Estimated by a model fitted to DFT

Calculations on the P212121 BaGeO3 (001)/Pm-3m CsBr (110) interface with ML-r2SCAN+rVV10 yield a work of separation of 0.38 J/m².
With ML-r2SCAN+rVV10, we obtain for the P63/mmc LiO (11-20)/Pnma MoO3 (100) interface a work of separation of 0.67 J/m².
With ML-r2SCAN+rVV10, we obtain for the Pm-3m ScPd3 (100)/Fm-3m LaTe (100) interface a work of separation of 2.4 J/m².
With ML-r2SCAN+rVV10, we obtain for the P4/mmm Ba2Nb5O9 (001)/Im-3m Nb (100) interface a work of separation of 2.42 J/m².
Calculations on the Fm-3m Au (111)/Pnma GdAlO3 (001) interface with ML-r2SCAN+rVV10 (remark: this method failed a lab check: work of separation) yield a work of separation of 0.96 J/m².
With ML-r2SCAN+rVV10, we obtain for the P21/m HfS3 (001)/P-3m1 MgCl2 (0001) interface a work of separation of 0.2 J/m².
Calculations on the Pnma CaZrO3 (010)/Fm-3m TbN (100) interface with ML-r2SCAN+rVV10 yield a work of separation of 1.66 J/m².
Calculations on the Fd-3m YPt2 (100)/F-43m GaAs (110) interface with ML-r2SCAN+rVV10 (remark: this method failed a lab check: work of separation) yield a work of separation of 1.85 J/m².
Calculations on the Fm-3m BaO (100)/P-3m1 La2O3 (0001) interface with ML-r2SCAN+rVV10 yield a work of separation of 0.68 J/m².
Calculations on Fm-3m Co2FeAl(110) on Pa-3 PtP2(100) with ML-r2SCAN+rVV10 (remark: this method failed a lab check: work of separation) yield a work of separation of 3.23 J/m².
With ML-r2SCAN+rVV10, we obtain for the Cmcm YGe (111)/R-3c Ni3C (01-12) interface a work of separation of 3.29 J/m².
With ML-r2SCAN+rVV10, we obtain for the Pm-3m Sr3SnO (100)/P21/m Pt6Si5 (001) interface a work of separation of 2.06 J/m².
Calculations on the Fm-3m RbI (110)/F-43m CdTe (110) interface with ML-r2SCAN+rVV10 yield a work of separation of 0.21 J/m².
With ML-r2SCAN+rVV10, we obtain for the I4/mcm Ta2B (211)/P63/mmc Ru (0001) interface a work of separation of 5.62 J/m².
With ML-r2SCAN+rVV10, we obtain for P63/mmc Ru(10-11) on Fm-3m YN(100) (remark: this method failed a lab check: work of separation) a work of separation of 2.11 J/m².
With ML-r2SCAN+rVV10, we obtain for P21/m MoTe2(001) on Fm-3m ScN(100) (remark: this method failed a lab check: work of separation) a work of separation of 0.68 J/m².